Estimated by a model fitted to DFT

compound, method, remark, work of separation [J/m²]
Pb(001)–LaScO3(100) (orthorhombic perovskite structure) interface, ML-r2SCAN+rVV10, this method failed a lab check: a work of adhesion's change between two substrates, 0.57
WSi2(110)/cubic ZnS(111)A stack, ML-r2SCAN+rVV10, this method failed a lab check: work of separation, 1.19
Ama2 Sr2GeSe4(100) on Pnma CaTiO3(100), ML-r2SCAN+rVV10, -, 0.69
SrGeTeO6(0001)/TlAgTe(001) stack, ML-r2SCAN+rVV10, -, 1.13